Machine-learning estimates, not calculations

With estimated r2SCAN+rVV10, we obtain for the tetragonal In (101)/hexagonal Tc (101̄1) interface a work of separation of 2.97 J/m². Calculations on I4/mmm Tb2O2Te(103) on Imma BaPbO3(001) with estimated r2SCAN+rVV10 yield a work of separation of 1.74 J/m². Calculations on the cubic ScPt₃ (100)/cubic TbZn (110) interface with estimated r2SCAN+rVV10 yield a work of separation of 4.05 J/m². Calculations on the cubic TmIn₃ (110)/hexagonal Ti₂GaN (0001) interface with estimated r2SCAN+rVV10 yield a work of separation of 3.09 J/m².